1. monoclinic Na3TaO4 in C2/c, sodium interstitial migration, ion charge: 1, path: the easiest: ML-r2SCAN on a learned potential's paths E_mig 0.26 eV
2. Bi3Ga on top of SiO2: ML-DFT (r2SCAN) (remark: a learned potential made the glass) work of separation with slabs frozen at the interface geometry 0.05 J m⁻²
3. tetragonal Sc3ZrCo4 in P4mm: ML-DFT (r2SCAN) K0 107 GPa
4. monoclinic Mg2C3 in C2/m, V_C: ML-DD-RSH-CAM (remark: further charges may be stable) E(0/−1) - E_VBM 2.04 eV
5. trigonal ScMg2Co in P-31m: ML-DFT (r2SCAN) shear modulus 27.4 GPa
6. crystalline Ni3Ti on top of Al2O3, interfacial oxygen 4.5 nm⁻²: ML-DFT (r2SCAN) (remark: a learned potential made the glass) work of separation with slabs frozen at the interface geometry 3.11 J m⁻²
7. orthorhombic SrAuSnF7 in Cmme: ML-DFT (r2SCAN) E_form -2.76 eV per atom
8. melt-quenched amorphous Ba-Nb-Zr-O (cation ratio Ba:Nb:Zr = 77:12:11): ML-DFT (r2SCAN) (remark: a learned potential made the glass) static dielectric constant 17.3